ML-DFT-r2SCAN predicts that Mg₄GaCu₂Pt₆ (Cmc2₁) has an average elastic wave velocity vm of 2.5 km s⁻¹.

ML-DFT-r2SCAN predicts that Ho2Mn2V9B6Os (Cm) has an average elastic wave velocity vm of 4.2 km s⁻¹.

ML-DFT-r2SCAN gives YNiPt₂B (P4/mmm) an average elastic wave velocity vm of 2.3 km s⁻¹.

ML-DFT-r2SCAN predicts that YSi2Ru3 (P4/mmm) has an average elastic wave velocity vm of 3.5 km s⁻¹.

ML-DFT-r2SCAN predicts that CoPtGa (Pm) has an average elastic wave velocity vm of 2.4 km s⁻¹.

ML-DFT-r2SCAN gives CoNi4Sn7Pd3Rh3 (Cm) an average elastic wave velocity vm of 2.5 km s⁻¹.

ML-DFT-r2SCAN gives ZrNb8 (I4/mmm) an average elastic wave velocity vm of 1.9 km s⁻¹.

ML-DFT-r2SCAN predicts that Ca₂As₄InSi (P3̄m1) has an average elastic wave velocity vm of 2.7 km s⁻¹.

ML-DFT-r2SCAN gives YbW4Mg5 (P4/mmm) an average elastic wave velocity vm of 2.7 km s⁻¹.

ML-DFT-r2SCAN predicts that La₂CaMn₉ (R3̄m) has an average elastic wave velocity vm of 2.6 km s⁻¹.

ML-DFT-r2SCAN predicts that U₅Ga₄Mo₃Ir₃ (Pm) has an average elastic wave velocity vm of 2.3 km s⁻¹.

ML-DFT-r2SCAN gives Sr₂Rh₃PdW₄ (P4̄m2) an average elastic wave velocity vm of 2.4 km s⁻¹.

ML-r2SCAN+rVV10 predicts that BaCu₂GaSe₄ (I222) has an average elastic wave velocity vm of 2.1 km s⁻¹.

ML-DFT-r2SCAN gives V₃Co₁₆Si₃Ge₇ (P4/mmm) an average elastic wave velocity vm of 3.9 km s⁻¹.

ML-DFT-r2SCAN predicts that SrAu2F8 (Pnnm) has an average elastic wave velocity vm of 1.6 km s⁻¹.

ML-DFT-r2SCAN gives CaMgAl₂Si₂N₆ (P2₁) an average elastic wave velocity vm of 6.5 km s⁻¹.

ML-DFT-r2SCAN gives Bi₉Zn₂In (P4/mmm) an average elastic wave velocity vm of 1.14 km s⁻¹.

ML-DFT-r2SCAN gives PdRh₂Al₆ (Immm) an average elastic wave velocity vm of 3.1 km s⁻¹.

ML-DFT-r2SCAN gives Pt₂Cr (Fmmm) an average elastic wave velocity vm of 2.7 km s⁻¹.

ML-r2SCAN+rVV10 gives Sr₅Ca₃Gd₂Sb₅ (P2/m) an average elastic wave velocity vm of 2.4 km s⁻¹.

ML-DFT-r2SCAN gives CoMoP2 (R3m) an average elastic wave velocity vm of 4.6 km s⁻¹.

ML-DFT-r2SCAN gives Lu₄Tl₂SeO₁₁ (P31c) an average elastic wave velocity vm of 2.4 km s⁻¹.

ML-DFT-r2SCAN predicts that GdPdSi3 (I4mm) has an average elastic wave velocity vm of 3.1 km s⁻¹.

ML-DFT-r2SCAN gives YSiS (P31m) an average elastic wave velocity vm of 4.1 km s⁻¹.

ML-r2SCAN+rVV10 gives LiSbS₂ (Pnma) an average elastic wave velocity vm of 2.4 km s⁻¹.

ML-DFT-r2SCAN predicts that Ho₂Er₂Re₄PdPt (P4/mmm) has an average elastic wave velocity vm of 2.3 km s⁻¹.

ML-r2SCAN+U gives RaCoRuO₆ (P312) an average elastic wave velocity vm of 2.8 km s⁻¹.

ML-r2SCAN+rVV10 predicts that Zn5SnS6 (P-1) has an average elastic wave velocity vm of 2.8 km s⁻¹.

ML-DFT-r2SCAN gives Sc₄RhAgAu₂ (R3̄m) an average elastic wave velocity vm of 2.3 km s⁻¹.

ML-r2SCAN+U gives C6H10BaNiO11 (P21/m) an average elastic wave velocity vm of 2.7 km s⁻¹.

ML-DFT-r2SCAN predicts that Mg₃Rh₃Bi (R3̄m) has an average elastic wave velocity vm of 2.8 km s⁻¹.

ML-DFT-r2SCAN predicts that KNiHg₂Au (P4/mmm) has an average elastic wave velocity vm of 1.5 km s⁻¹.